According to ML-r²SCAN, the Vac_O⁰ defect in SnTiO3 (space group Cmcm) (O-rich regime) has an E_f of 4.90 eV.
According to ML-r²SCAN, a pair of P_O and O_P antisite defects in Sr(PO3)2 (space group Pa-3) (charge: 0) has an energy cost of swapping two nearby atoms of 8.72 eV.
At the ML-r²SCAN+rVV10 level, trigonal HfS2(0001) on cubic Si(111), coincidence cell 2 (remark: this method failed a lab check) shows an ideal work of separation of 0.96 J/m².
At the ML-r²SCAN level, the (111) surface of Na5CoO2S (space group P4/mmm) (from the bulk band edges) shows an E_vac − E_VBM of 2.69 eV.
According to ML-r²SCAN, the (011) facet of Mg2ReCu2 (space group Pnma) has a work function φ of 3.58 eV.
At the ML-r²SCAN+rVV10 level, rock salt-structured ZrN(110) covered by NiAl(110) (remark: this method failed a lab check) shows an ideal work of separation of 2.90 J/m².
According to ML-r²SCAN+rVV10, Si-terminated A15-structured Mo3Si(110) covered by Al3Sc(111) (remark: this method failed a lab check) has an ideal work of separation of 2.88 J/m².
According to ML-HSE, Rb2Na8Ca7B54F8 (space group P4mm) has an estimated E_g of 0.00 eV.
At the ML model of a dielectric-dependent hybrid+SOC level, the LaInO3/PbSnO3 interface grown on SrZrO3(001) (remark: this method failed a lab check) shows a band offset CBM(PbSnO3) − CBM(LaInO3) of -1.40 eV.
According to ML-r²SCAN, K6CdP2Te (space group R-3m) has an elastic shear modulus of 7.6 GPa.
At the ML-r²SCAN+rVV10 level, amorphous 73.6SnO2–9.9La2O3–16.5WO3 (mol%) (remark: a learned potential made the glass) shows a ρ of 6.55 g/cc.
According to ML-r²SCAN+rVV10, amorphous 96.4WO3–3.6B2O3 (mol%) (remark: a learned potential made the glass) has a ρ of 5.21 g/cc.
According to ML-r²SCAN+rVV10 with HSE06 band edges, P63/mmc Lu(10-11) on Pnma P2O5(100) (remark: this method failed a lab check) has a Φ_Bn of 1.89 eV.
According to ML-r²SCAN+rVV10, the (103) surface of CoSbSe (space group I4/mmm) has a surface energy per unit area of 1.05 J/m².
According to ML-DD-RSH-CAM, N on S's site in NbS4 (space group C2/c) (remark: further charges may be stable) has a (0/−) CTL above the VBM of 1.05 eV.
According to ML-HSE, Sc2CuO4 (space group I4/mmm) has an estimated E_g of 2.03 eV.
At the ML-r²SCAN with HSE06 band edges level, ScCu on InAlP2(110) (remark: this method failed a lab check) shows a Φ_Bn of 0.83 eV.
According to ML-r²SCAN, Ni3ZnIn2 (space group P4/mmm) has a plasma energy of 6.13 eV.
At the ML-r²SCAN level, Ca3YBi2W2O16 (space group F-43m) shows a formation energy from the elements of -2.33 eV/atom.
At the ML-r²SCAN+rVV10 level, In4Ge8Te8As9Ru7 (space group P-3) shows a formation energy from the elements of -0.25 eV/atom.
According to ML-r²SCAN, La7Pt3 (space group P63mc) has a B_0 of 46.5 GPa.
According to ML-r²SCAN, Ta3Ga5 (space group Cmmm) has a plasma energy of 4.35 eV.
According to ML-r²SCAN+rVV10, the (001) surface of Mg2HgCdSe4 (space group P-4m2) has a surface energy per unit area of 0.44 J/m².
According to ML-r²SCAN+U, Bi2AsO5 (space group I-4) has an estimated E_g of 1.42 eV.